Estimated by a model fitted to DFT

Formula & Space group & System & Method & Fixed-charge binding energy (q = +1) [eV] \\
\hline
MgO & Fm-3m & single N atom replacing O with the C-on-O substitution as its nearest neighbour & ML-estimated HSE06 & 2.76 \\